# Values estimated by a neural network for known or invented materials

[ML-DD-RSH-CAM] ZnGa4As4Te (space group R3m), As on Te's site (remark: further charges may be stable): (0/-) thermodynamic transition level above the valence band edge = 0.0 eV
[ML-HSE06] beta-TeO3, nitrogen on the oxygen site (remark: further charges may be stable): (0/-) thermodynamic transition level above the valence band edge = 2.6 eV
[ML-r²SCAN+rVV10 with HSE06 band edges] Sr3Al2N4 (space group #58), vanadium on the aluminum site (remark: further charges may be stable): (0/-) thermodynamic transition level above the valence band edge = 2.9 eV
[ML-r²SCAN] Ti4Sn4Te7Se7 (space group C2), Sn vacancy (remark: further charges may be stable): (0/-) thermodynamic transition level above the valence band edge = 0.2 eV
[ML-r²SCAN+rVV10 with HSE06 band edges] SrCa2Se3 (space group #164), iodine on the selenium site (remark: further charges may be stable): (0/-) thermodynamic transition level above the valence band edge = 3.3 eV
[ML-HSE06] Y4Ti2Nb2O15 (space group #44), niobium vacancy (remark: further charges may be stable): (0/-) thermodynamic transition level above the valence band edge = 1.5 eV
[ML-r²SCAN with HSE06 band edges] FeSi2 (space group Cmce), Ga on Si's site (remark: further charges may be stable): (0/-) thermodynamic transition level above the valence band edge = 0.1 eV
[ML-HSE06] Ge (space group #194), substitutional tantalum (remark: further charges may be stable): (0/-) thermodynamic transition level above the valence band edge = 0.4 eV
[ML-HSE06] Ag2CdSnSe3S (space group #8), nitrogen on the selenium site (remark: further charges may be stable): (0/-) thermodynamic transition level above the valence band edge = 0.4 eV
[ML-HSE06] AgGaTe2 (space group #122), iron on the gallium site (remark: further charges may be stable): (0/-) thermodynamic transition level above the valence band edge = 0.3 eV
[ML-HSE06] BiScS3 (space group #11), iron on the scandium site (remark: further charges may be stable): (0/-) thermodynamic transition level above the valence band edge = 0.6 eV
[ML-HSE06] Rb7Ti8O20 (space group #11), lithium on the titanium site (remark: further charges may be stable): (0/-) thermodynamic transition level above the valence band edge = 1.0 eV
[ML-HSE06] Ag2AlBSe4 (space group #82), antisite selenium on the boron sublattice (remark: further charges may be stable): (0/-) thermodynamic transition level above the valence band edge = 1.0 eV
[ML-r²SCAN with HSE06 band edges] ordered In0.25Al0.75As (space group #215), magnesium on the aluminum site (remark: further charges may be stable): (0/-) thermodynamic transition level above the valence band edge = 0.1 eV
[ML-r²SCAN+rVV10 with HSE06 band edges] SrIn2P2 (space group P63/mmc), Se on P's site (remark: further charges may be stable): (0/-) thermodynamic transition level above the valence band edge = 1.0 eV
[ML-r²SCAN with HSE06 band edges] PtGeAs (space group Pbca), interstitial Pt (remark: further charges may be stable): (0/-) thermodynamic transition level above the valence band edge = 0.4 eV